Estimates for ideal, clean interfaces

With estimated r2SCAN+rVV10, we obtain for IrO2(110) on Na2PtO2(010) (remark: this method failed a lab check: work of separation) a work of separation (WoS) of 1.63 J/m2. With estimated r2SCAN+rVV10, we obtain for Ir2Si(001) on V(110) a work of separation (WoS) of 5.25 J/m2. With estimated r2SCAN+rVV10, we obtain for Cmcm TaB(001) on Fm-3m DyH2(111) a work of separation (WoS) of 2.68 J/m2. With estimated r2SCAN+rVV10, we obtain for Ta4AlC3(0001) on Tm(0001) a work of separation (WoS) of 3.65 J/m2. With estimated r2SCAN+rVV10, we obtain for ZrGe(001) on AcH2(110) a work of separation (WoS) of 1.31 J/m2. With estimated r2SCAN+rVV10, we obtain for Ti2O3(0001) on TbZn(111) a work of separation (WoS) of 3.31 J/m2. Calculations on CrB4(001) on GeSe(100) with estimated r2SCAN+rVV10 (remark: this method failed a lab check: work of separation) yield a work of separation (WoS) of 1.47 J/m2. With estimated r2SCAN+rVV10, we obtain for Pd3Sn(100) on InGaSb2(001) [zincblende (100)] (remark: this method failed a lab check: work of separation) a work of separation (WoS) of 2.47 J/m2. With estimated r2SCAN+rVV10, we obtain for NdHg(111) on CrBr3(0001) (remark: this method failed a lab check: work of separation) a work of separation (WoS) of 0.97 J/m2. With estimated r2SCAN+rVV10, we obtain for P63/mmc Pt2Si3(0001) on C2/m Ni3Sn4(001) a work of separation (WoS) of 2.02 J/m2. Calculations on P-4m2 HgCdTe2(100) [zincblende (110)] on Fm-3m KBr(110) with estimated r2SCAN+rVV10 yield a work of separation (WoS) of 0.45 J/m2. With estimated r2SCAN+rVV10, we obtain for Zr5Al3C(10-10) on GaP(100) (remark: this method failed a lab check: work of separation) a work of separation (WoS) of 2.54 J/m2. Calculations on FeRh(110) on Ba2ZnBi2(110) with estimated r2SCAN+rVV10 (remark: this method failed a lab check: work of separation) yield a work of separation (WoS) of 1.23 J/m2. Calculations on hexagonal BN(0001) on Sb2Te3(0001) with estimated r2SCAN+rVV10 yield a work of separation (WoS) of 0.26 J/m2. Calculations on SnSe(100) [Pnma] on Te(10-10) with estimated r2SCAN+rVV10 yield a work of separation (WoS) of 0.35 J/m2. Calculations on Ti3Al(10-10) on Sn(100) with estimated r2SCAN+rVV10 yield a work of separation (WoS) of 2.92 J/m2. Calculations on WSi2(001) on LaZn5(11-21) with estimated r2SCAN+rVV10 yield a work of separation (WoS) of 2.63 J/m2. With estimated r2SCAN+rVV10, we obtain for P4/mmm CoPt(001) on P21/m PbTi3O7(001) (remark: this method failed a lab check: work of separation) a work of separation (WoS) of 1.82 J/m2. Calculations on TiRu(111) on MoN(11-20) with estimated r2SCAN+rVV10 yield a work of separation (WoS) of 4.03 J/m2. With estimated r2SCAN+rVV10, we obtain for TiN(100) on Ti2AlC(0001) a work of separation (WoS) of 3.05 J/m2. With estimated r2SCAN+rVV10, we obtain for FeSn(20-21) on triclinic HfZrO4(101) [baddeleyite (-101)] (remark: this method failed a lab check: work of separation) a work of separation (WoS) of 0.94 J/m2. Calculations on HgF2(100) on SrHCl(001) with estimated r2SCAN+rVV10 yield a work of separation (WoS) of 1.11 J/m2. With estimated r2SCAN+rVV10, we obtain for R-3m CaGa2As2(10-14) on Fd-3m Si(100) a work of separation (WoS) of 1.29 J/m2. Calculations on SrCaSi(001) on As2Te3(001) with estimated r2SCAN+rVV10 yield a work of separation (WoS) of 1.49 J/m2.